TaWC4 in C2/m, monoclinic
functional: ML-DFT (r2SCAN)
intensity reflection coefficient at 633 nm: 44.4 %

Ta2WAu in Cmmm, orthorhombic
functional: ML-DFT (r2SCAN)
intensity reflection coefficient at 633 nm: 59.3 %

Ba5LaIn3 in P6_3/mcm, hexagonal
functional: ML-DFT (r2SCAN)
intensity reflection coefficient at 633 nm: 52.0 %

SrIrPdBi2 in P4/nmm, tetragonal
functional: ML-DFT (r2SCAN)
intensity reflection coefficient at 633 nm: 53.3 %

Y2Nb2Si2C in I4/mmm
functional: ML-DFT (r2SCAN)
intensity reflection coefficient at 633 nm: 50.3 %

Li2AuBi in F-43m, cubic
functional: ML-DFT (r2SCAN)
intensity reflection coefficient at 633 nm: 41.8 %

Ba2Au6SnMg in P4/mmm, tetragonal
functional: ML-DFT (r2SCAN)
intensity reflection coefficient at 633 nm: 60.3 %

YAl11GaCu4Ru2 in Cmcm, orthorhombic
functional: ML-DFT (r2SCAN)
intensity reflection coefficient at 633 nm: 53.9 %

CaMg3 in R-3m, rhombohedral
functional: ML-DFT (r2SCAN)
intensity reflection coefficient at 633 nm: 79.0 %

BaCu8Pd4 in I4/mmm, tetragonal
functional: ML-DFT (r2SCAN)
intensity reflection coefficient at 633 nm: 56.5 %

Sr3Mn4GaCu3P2N3 in C2, monoclinic
functional: ML-DFT (r2SCAN)
intensity reflection coefficient at 633 nm: 41.2 %

ErAgIn in P-62m, hexagonal
functional: ML-DFT (r2SCAN)
intensity reflection coefficient at 633 nm: 56.2 %

Li2AlCuSiMo in Cmc2_1, orthorhombic
functional: ML-DFT (r2SCAN)
intensity reflection coefficient at 633 nm: 49.3 %

Ca2Rh4IrAs3 in P-4m2, tetragonal
functional: ML-DFT (r2SCAN)
intensity reflection coefficient at 633 nm: 56.6 %

Ba3MnGe4Sb2 in Cmmm
functional: ML-r2SCAN+rVV10
intensity reflection coefficient at 633 nm: 46.4 %

YMn2Ga2 in I4/mmm, tetragonal
functional: ML-DFT (r2SCAN)
intensity reflection coefficient at 633 nm: 50.3 %

V24Si3Ge3As2 in Pmn2_1, orthorhombic
functional: ML-DFT (r2SCAN)
intensity reflection coefficient at 633 nm: 60.8 %

Al2Zn5Pt12I5 in Cm, monoclinic
functional: ML-DFT (r2SCAN)
intensity reflection coefficient at 633 nm: 48.6 %

NbNi5Ge4 in P4/mmm
functional: ML-DFT (r2SCAN)
intensity reflection coefficient at 633 nm: 52.5 %

EuAgAs in P6_3/mmc, hexagonal
functional: ML-DFT (r2SCAN)
intensity reflection coefficient at 633 nm: 39.1 %

HfTiNiIr2Pd in I4/mmm, tetragonal
functional: ML-DFT (r2SCAN)
intensity reflection coefficient at 633 nm: 55.4 %

Sc2TiPt in P4/mmm, tetragonal
functional: ML-DFT (r2SCAN)
intensity reflection coefficient at 633 nm: 56.8 %

HfMn2 in P6_3/mmc, hexagonal
functional: ML-DFT (r2SCAN)
intensity reflection coefficient at 633 nm: 56.6 %

HgMoRh4NO in Cm, monoclinic
functional: ML-DFT (r2SCAN)
intensity reflection coefficient at 633 nm: 58.0 %